Neural-network predictions for materials that may not exist (not first-principles results):

ML-r2SCAN run on HfZrPtNi in F4̄3m, No. 216 finished: optical reflectivity R at 450 nm = 37.8 %
ML-r2SCAN run on ZrMoBC in P3m1 finished: figure of merit ρλ along the optimal transport axis = 11.7 ×10⁻¹⁶ Ω m²
ML-r2SCAN run on Ba₂TiPtS₆ in R3̄m, No. 166 finished: estimated band-gap deformation potential dE_g/d ln V = 1.94 eV
ML-r²SCAN+U run on RaTeF6 in C2/m finished: density-of-states mass of conduction electrons = 3.4 m₀
ML-r2SCAN run on Ba2FeCrO5 in Imma finished: longitudinal wave velocity = 5.89 km/s
ML-r²SCAN+rVV10 shifted to the HSE06 gap run on Li2Ge2S5 in Imm2 finished: static electronic birefringence = 0.078
ML-r2SCAN run on Ta₃RhPt₂ in P4/mmm, No. 123 finished: Young's modulus (Y) = 300 GPa
ML-r2SCAN run on Li₂Zr₆AlNi₂Mo in R3m, No. 160 finished: atomic volume = 18.1 A^3/atom